Approximate values from a learned model for materials that may not exist (not first-principles results).

ML-r²SCAN+rVV10 gives the (101) GaAuBaSe3 surface (Pccn) a VBM depth below vacuum of 5.15 eV.
ML-r²SCAN+rVV10 gives the (0001) Al2Bi4O9 surface (P-3c1) a VBM depth below vacuum of 4.21 eV.
ML-r²SCAN+rVV10 gives the (001) surface of BaZrN2 (P4/nmm) a VBM depth below vacuum of 2.27 eV.
ML-r2SCAN predicts that the (310) WZrYO5N surface (Pna21) has a VBM depth below vacuum of 6.10 eV.
ML-r²SCAN+rVV10 gives the (001) CuCa3O2F2 surface (C2/m) a VBM depth below vacuum of 3.43 eV.
ML-r2SCAN gives the (10-14) Tl8Ge5O14 surface (R-3c) a VBM depth below vacuum of 5.28 eV.
ML-r2SCAN gives the (001) SnCuLaS3 surface (Pnma) a VBM depth below vacuum of 4.74 eV.
ML-r2SCAN predicts that the (11-2) TmAlLa2O6 surface (P21/c) (remark: 4f levels left out) has a VBM depth below vacuum of 5.90 eV.